At the ML-r²SCAN level, a GaRu electrode on a-Al2O3 (remark: a learned potential made the glass) shows a unrelaxed work of separation of 0.84 J/m².
According to ML-r²SCAN, a ScY electrode on a-HfSiO4 (remark: a learned potential made the glass) has a unrelaxed work of separation of 3.52 J/m².
According to ML-r²SCAN, Ti3Al on amorphous ZrO2 with 2 O/nm² between them (remark: a learned potential made the glass) has a unrelaxed work of separation of 4.20 J/m².
At the ML-r²SCAN level, a crystalline NbTiN2 electrode on a-SiO2 (remark: a learned potential made the glass) shows a unrelaxed work of separation of 0.79 J/m².
According to ML-r²SCAN, a largely disordered Zr3Cr electrode on a-Al2O3, interfacial oxygen 7 nm⁻² (remark: a learned potential made the glass) has a unrelaxed work of separation of 2.66 J/m².
At the ML-r²SCAN level, crystalline V3HfC4 on amorphous HfO2 (remark: a learned potential made the glass) shows a unrelaxed work of separation of 1.60 J/m².
At the ML-r²SCAN level, a Ru3La electrode on a-SiO2 (remark: a learned potential made the glass) shows a unrelaxed work of separation of 1.60 J/m².
According to ML-r²SCAN, Hf3W on amorphous HfO2 (remark: a learned potential made the glass) has a unrelaxed work of separation of 3.78 J/m².
At the ML-r²SCAN level, a TaW electrode on a-ZrO2, interfacial oxygen 7 nm⁻² (remark: a learned potential made the glass) shows a unrelaxed work of separation of 3.12 J/m².
At the ML-r²SCAN level, FeY on amorphous Al2O3 (remark: a learned potential made the glass) shows a unrelaxed work of separation of 2.97 J/m².
At the ML-r²SCAN level, a crystalline TlZrC2 electrode on a-Al2O3 (remark: a learned potential made the glass) shows a unrelaxed work of separation of 1.37 J/m².
According to ML-r²SCAN, a LuTa electrode on a-ZrO2 (remark: a learned potential made the glass) has a unrelaxed work of separation of 4.28 J/m².